Machine-learning estimates, not calculations

ML-estimated r2SCAN+rVV10 run on bcc Mo(100)/tetragonal HfH2(112) stack finished: work of separation (WoS) = 4.24 J/m^2
ML-estimated r2SCAN+rVV10 run on hexagonal SrAg5(10-10)/monoclinic CoGe(100) stack finished: work of separation (WoS) = 1.93 J/m^2
ML-estimated r2SCAN+rVV10 run on hexagonal MoSe2(0001)/λ-NdBO3(011) stack finished: work of separation (WoS) = 0.4 J/m^2
ML-estimated r2SCAN+rVV10 run on Fe(110)/OsO2(110) stack (remark: this method has passed no lab check, and failed one on pairs that react) finished: interfacial cleavage energy = 3.42 J/m^2
ML-estimated r2SCAN+rVV10 run on fcc Pd(111)/rhombohedral RbTbSe2(10-14) stack (remark: this method failed a lab check: work of separation) finished: work of separation (WoS) = 1.35 J/m^2
ML-estimated r2SCAN+rVV10 run on tetragonal NbAs(001)/cubic ZrB12(100) stack finished: work of separation (WoS) = 4.72 J/m^2
ML-estimated r2SCAN+rVV10 run on Cmcm ZrSi2(001) on F-43m BN(110) (remark: this method failed a lab check: work of separation) finished: work of separation (WoS) = 1.28 J/m^2
ML-estimated r2SCAN+rVV10 run on Rh(001)/Ti-terminated Ti5Si3(0001) stack (remark: this method has passed no lab check, and failed one on pairs that react) finished: interfacial cleavage energy = 5.59 J/m^2
ML-estimated r2SCAN+rVV10 run on tetragonal SnO2(100)/ε-GaSe(0001) stack finished: work of separation (WoS) = 0.33 J/m^2
ML-estimated r2SCAN+rVV10 run on α-W(111)/CsCl-type TmTl(110) stack finished: work of separation (WoS) = 3.17 J/m^2
ML-estimated r2SCAN+rVV10 run on orthorhombic ZnSiN2(010)/trigonal Rb2PtC2(10-10) stack finished: work of separation (WoS) = 0.71 J/m^2
ML-estimated r2SCAN+rVV10 run on Pnma Ni2Ge(101) on P4/mmm TiAl(001) finished: work of separation (WoS) = 4.21 J/m^2
ML-estimated r2SCAN+rVV10 run on Pm-3m PrHg(111) on P6/mmm ScB2(10-11) finished: work of separation (WoS) = 2.15 J/m^2
ML-estimated r2SCAN+rVV10 run on cubic LaPb3(111)/cubic LaSn3(111) stack finished: work of separation (WoS) = 1.42 J/m^2
ML-estimated r2SCAN+rVV10 run on bcc V(111)/rhombohedral KYS2(0001) stack (remark: this method failed a lab check: work of separation) finished: work of separation (WoS) = 0.46 J/m^2
ML-estimated r2SCAN+rVV10 run on P-3m1 Ta2C(10-10) on I41/amd MoB(001) finished: work of separation (WoS) = 5.43 J/m^2
ML-estimated r2SCAN+rVV10 run on anti-ThCr2Si2-type Gd2BiO2(001)/face-centered cubic Ni(110) stack finished: work of separation (WoS) = 2.96 J/m^2
ML-estimated r2SCAN+rVV10 run on monoclinic SrGa4O7(100)/hexagonal BaNiO3(10-10) stack finished: work of separation (WoS) = 1.24 J/m^2
ML-estimated r2SCAN+rVV10 run on cubic TmAu(110)/orthorhombic LaInO3(100) stack (remark: this method failed a lab check: work of separation) finished: work of separation (WoS) = 2.28 J/m^2
ML-estimated r2SCAN+rVV10 run on rhombohedral Bi(01-12)/tetragonal W2B(101) stack finished: work of separation (WoS) = 2.42 J/m^2
ML-estimated r2SCAN+rVV10 run on tetragonal Ba2Nb5O9(001)/trigonal Te(10-10) stack (remark: this method failed a lab check: work of separation) finished: work of separation (WoS) = 0.94 J/m^2
ML-estimated r2SCAN+rVV10 run on C2/m Nb6C5(11-1) on P42/mnm TiO2(100) (remark: this method failed a lab check: work of separation) finished: work of separation (WoS) = 1.96 J/m^2
ML-estimated r2SCAN+rVV10 run on hexagonal Be(0001)/cubic K2PdCl6(111) stack (remark: this method failed a lab check: work of separation) finished: work of separation (WoS) = 0.72 J/m^2
ML-estimated r2SCAN+rVV10 run on fcc Rh(100)/cubic ScB12(100) stack finished: work of separation (WoS) = 5.44 J/m^2